Machine-learning estimates, not calculations

1. LuIr₂(111) deposited on Ti₂GaN(0001): ML-r2SCAN+rVV10 W_sep 5.88 J m-2